{"formula": "amorphous As24Ga18Se25S33", "xc": "ML-r2SCAN+rVV10", "remark": "a learned potential made the glass", "ΔEf [eV/atom]": -0.29}
{"formula": "a-Si₀.₄₁Ti₀.₂₆B₀.₁₈Ca₀.₁₅O₁.₇₆", "xc": "ML-r2SCAN+rVV10", "remark": "a learned potential made the glass", "ΔEf [eV/atom]": -3.04}
{"formula": "a-SiZrOxNy (Si:Zr = 85:15, O:N = 60:40)", "xc": "ML-r2SCAN+rVV10", "remark": "a learned potential made the glass", "ΔEf [eV/atom]": -2.20}
{"formula": "amorphous P23Te37Zr40", "xc": "ML-r2SCAN+rVV10", "remark": "a learned potential made the glass", "ΔEf [eV/atom]": -0.78}
{"formula": "amorphous silicon aluminum oxynitride (Si₀.₉₃Al₀.₀₇O₀.₃₈₉N₁.₀₅₁)", "xc": "ML-r2SCAN+rVV10", "remark": "a learned potential made the glass", "ΔEf [eV/atom]": -1.52}
{"formula": "a-Ta₀.₉₇Sn₀.₀₃O₂.₄₈", "xc": "ML-r2SCAN+rVV10", "remark": "a learned potential made the glass", "ΔEf [eV/atom]": -2.99}
{"formula": "a-Sn₀.₅₆In₀.₃₁Ge₀.₁₃O₁.₈₅", "xc": "ML-r2SCAN+rVV10", "remark": "a learned potential made the glass", "ΔEf [eV/atom]": -1.75}
{"formula": "amorphous Au40Ti37In23 oxynitride with 46% N", "xc": "ML-r2SCAN+rVV10", "remark": "a learned potential made the glass", "ΔEf [eV/atom]": -1.62}